# Learned estimates of DFT results (not calculations)

Zr3Au/Si(110) metal-semiconductor junction, with segregated C
functional: ML-r²SCAN with HSE06 band edges
remark: this method failed a lab check
electron barrier: 0.38 eV

ErSi/BAs(001) metal-semiconductor junction
functional: ML-r²SCAN with HSE06 band edges
remark: this method failed a lab check; 4f levels left out
electron barrier: 1.14 eV

CaSi/Ge(110) metal-semiconductor junction
functional: ML-r²SCAN with HSE06 band edges
remark: this method failed a lab check
electron barrier: 0.56 eV

ZrB12/GaSb(001) metal-semiconductor junction
functional: ML-r²SCAN with HSE06 band edges
remark: this method failed a lab check
electron barrier: 0.33 eV